A fitted model's guesses for materials that may not exist:

* SrZnOSe in Cmcm, Sr vacancy, in the growth that favours it most: ML-r2SCAN with HSE06 band edges (remark: further charges may be stable) defect formation energy at mid-gap 0.96 eV